Estimates, from a fitted model

For each compound: ML-estimated electrical resistivity [μΩ cm]; ML-estimated volume per atom [Å³]; ML-estimated Debye temperature Θ_D [K]; ML-estimated formation enthalpy [eV per atom]
Au2Si0.89Tl0.11C: 85, 16.07, 188, 0.21
Ni2SnCr: 53, 13.63, 260, -0.18
LaSiGe: 48.1, 22.5, 319, -0.67
LuSrFe2AgSn3: 170, 22.1, 240, -0.35
CeO: 73, 16.16, 386, -3.16
CaGa6: 39.7, 20.0, 278, -0.27
SiMo0.85Au0.15: 59, 14.31, 517, -0.38
La0.25Ce0.75Cu2.2Ge2: 58, 17.65, 319, -0.53
Eu4Mn3Ge5: 452, 22.7, 254, -0.64
Ni4Nb: 39.1, 11.99, 395, -0.24
HfPd4Sb2 (space group P42/mnm): 123, 17.68, 208, -0.70
Eu3Rh4Ge13: 130, 18.97, 267, -0.57
Ba2TiTl2Ni2Pd3: 70, 21.3, 181, -0.43
Eu2Mg3Ag9P7: 92, 19.05, 235, -0.44
NaRu2As2: 85, 17.68, 265, -0.42
NaSn2P2: 164, 23.9, 253, -0.31
Zr2Pd2Rh5: 33.2, 15.21, 355, -0.72
Sr2Ni4Te3As6: 109, 21.5, 229, -0.61
HfW0.8Ti0.2Si: 86, 16.37, 378, -0.68
AlRh2: 42.6, 13.65, 382, -0.68
AgTbSi: 98, 19.86, 338, -0.63
MgAl9Fe2: 103, 15.34, 513, -0.21
YbSn2Ge: 34.1, 23.9, 207, -0.50
Ho2Pd2In: 45.8, 21.4, 218, -0.90
HfCrGeC: 81, 13.27, 379, -0.53
Co5Ge2: 64, 11.60, 385, -0.15
LiNdGe: 128, 21.9, 321, -0.75
Au2Pb0.8559Sn0.0951 (space group Fd-3m): 43.0, 20.5, 135, -0.03
InCuSm: 54, 21.8, 263, -0.46